Surrogate-model predictions

| formula | method | remark | work of separation (WoS) [J m⁻²] |
|---|---|---|---|
| FeP2 (010) with a Ti4O5 (001) overlayer | estimated r2SCAN+rVV10 | this method failed a lab check: work of separation | 2.06 |